Approximate values from a learned model.

compound & functional & remark & effective work function [eV] \\
\hline
a-ZrO$_2$–CoW interface & ML-r²SCAN & a learned potential made the glass; this method failed a lab check & 4.23 \\